Neural-network predictions for real and hypothetical materials.

compound  symmetry  case  functional  ionisation energy [eV]
ScCl3  Immm  (110)-oriented surface  ML-r²SCAN  8.35
Ba2As7I  P213  (210)-oriented surface  ML-r²SCAN  4.58
Ge2La2S5  P-3m1  (0001)-oriented surface  ML-r2SCAN+rVV10  6.31
Pb2ZrO4  R-3m  (0001)-oriented surface  ML-r²SCAN  4.73
Sr2GeO4  Pnma  (001)-oriented surface  ML-r²SCAN  4.68
Ba3O2Br2  C2/m  (30-1) surface  ML-r2SCAN+rVV10  4.03
Cs2MnMoO6  Fm-3m  (110)-oriented surface  ML-r²SCAN  5.00
YSiTe3  P21/c  (011)-oriented surface  ML-r²SCAN  5.37